| Formula | Symmetry | Case | Theory | Remark | Result |
|---|---|---|---|---|---|
| cubic ZnGa<sub>2</sub>O<sub>4</sub> (100) on top of TiSi<sub>2</sub> (001) [Fddd], lattice match 4 | - | - | ML-r2SCAN+rVV10 | this method failed a lab check | ideal work of separation 2.8 J/m2 |
| Mg2 Po1 Te1(104) | P4<sub>1</sub>2<sub>1</sub>2, No. 92 | from the bulk band edges | ML-HSE06 | - | ionization energy 5.9 eV |
| Ba1 F8 La2 | C2/m, No. 12 | - | ML-r²SCAN | - | conduction-band effective mass 16 mₑ |
| Te solute in Mo at 600 K | - | - | ML-r²SCAN | - | ΔG<sub>seg</sub> at grain boundaries -1.4 eV |
| a-InWTeO<sub>x</sub> (In:W:Te = 83:12:5) | - | - | ML-r2SCAN+rVV10 | a learned potential made the glass | dens. 6.9 g/cm3 |
| Ca2 Ga1 Si2 Ti4 | P-6, No. 174 | - | ML-r²SCAN | - | ΔE<sub>f</sub> -0.5 eV/atom |
| TbSe | Fm-3m | - | ML-r²SCAN | - | plasma frequency 6.8 eV |
| Ga1 La3 Se6 | Cmc2<sub>1</sub>, No. 36 | - | ML-r²SCAN | - | high-frequency dielectric constant ε<sub>∞</sub> (r2SCAN) 6.6 |
| Cd1 In3 Lu2 S4 Sb1 Te1 | R3m, No. 160 | point defect Pd<sub>Cd</sub> | ML-HSE06 | further charges may be stable | (0/−1) CTL above the VBM 0.1 eV |
| hexagonal NbN (10-10) on top of hexagonal InGaO<sub>3</sub> (10-12) | - | - | ML-r2SCAN+rVV10 | this method failed a lab check | ideal work of separation 1.4 J/m2 |
| Mo1 Se3(012) | P2<sub>1</sub>/m, No. 11 | - | ML-r2SCAN+rVV10 | - | WF 4.8 eV |
| RbGd(SO4)2 | P21/m | - | ML-r²SCAN | - | m<sub>h</sub> 11 mₑ |